{"formula": "MgP2Sr2", "sg": "Cmc21", "xc": "ML-r2SCAN and r2SCAN+rVV10", "electronic permittivity": 6.81}
{"formula": "KLaO5P", "sg": "Pmn21", "xc": "ML-HSE06 hybrid DFT", "electronic permittivity": 2.75}